Approximate values: calculated results with some random noise added.

Note that the approximate HSE06 + SOC band offset VBM(CdSe₀.₁₂₅Te₀.₈₇₅) − VBM(CdTe) for CdSe0.125Te0.875/CdTe on CdTe(001) is -0.1 eV.
Going by approximate r²SCAN, the lowest energy found at a separation of 3.73 Å relative to the nearest-neighbor pair (charge state +2) for the Sn-vacancy pair (Sn_Hf–V_O) in monoclinic HfO₂ should be about 0.13 eV.
If you need the (−3/−4) CTL below the CBM for C on Ge's site next to a vacancy of Ge in diamond-cubic Ge (Fd-3m) (remark: at or just beyond a band edge in HSE06), approximate HSE gives 0.2 eV.
Next is the Hf-vacancy pair (Hf_Al–V_O) in theta-Al₂O₃ (remark: Hf_Al–v_O(+3) has rearranged away from the named sites), where approximate HSE puts the (+3/+1) CTL below the CBM at about 3.73 eV.
As for Be on Al's site next to Hf on Al's site in wurtzite AlN (P63mc), the E_b (neutral pair from neutral constituents, energy released on pairing) with approximate HSE comes out at about 4.76 eV.
The approximate r²SCAN data give the E_b (F_O• + Y_Hf′ → (F_O-Y_Hf)×, energy released on pairing) for the F-Y pair (F_O–Y_Hf) in ordered Hf₀.₅Zr₀.₅O₂ (Pc, no. 7, chemically ordered alloy) as about 0.18 eV.
With the approximate r²SCAN functional, the lowest energy found at a separation of 4.56 Å relative to the nearest-neighbor pair (charge state +1) for the Ga-Mg pair (Ga_Zn–Mg_Zn) in wurtzite ZnO works out to about 0.04 eV.
This section concerns Ar hopping between interstitial positions in θ-Al₂O₃ (net charge 0), whose 3D migration energy E_m (upper bound) in approximate r²SCAN is 3.4 eV.
Here the electron barrier height for BaO (001) covered by Pt (111) is given by approximate r2SCAN+rVV10 with HSE06 band edges as 2.05 eV.
Modelling the W-vacancy pair (W_Hf–V_Zr) in ordered Hf₀.₅Zr₀.₅O₂ (Pc, no. 7, chemically ordered alloy) (remark: a level of W_Hf–v_Zr may be missing) with approximate HSE, one finds that the metastable (−4/−5) CTL below the CBM is about -0.04 eV.
The approximate r²SCAN result for the lowest energy found at a separation of 5.02 Å relative to the nearest-neighbor pair (charge state -2) of an oxygen–zirconium divacancy (V_O–V_Zr) in m-ZrO₂ is 1.78 eV.
Property: energy of segregation from the bulk; system: B substituting for Si in plane 5 (site 3, 4 Si neighbors) at the a-Ti₀.₅₀Si₀.₅₀/Si interface, sample 6; approximate HSE06 + SOC value: -0.63 eV.
For reference, the approximate HSE E_b (Sr_Zr× + Fᵢ× → (Sr_Zr-Fᵢ)×, energy released on pairing) for the Sr-F pair (Sr_Zr–Fᵢ) in monoclinic ZrO₂ (P2₁/c, no. 14) (remark: Sr_Zr–F_i(0) can rearrange into a lower defect; the host may rearrange around Sr_Zr–F_i(0); Sr_Zr–F_i can rearrange into a lower defect; the host may rearrange around Sr_Zr(0); the host may rearrange around F_i(0); F_i can rearrange into a lower defect) is about 1.3 eV.
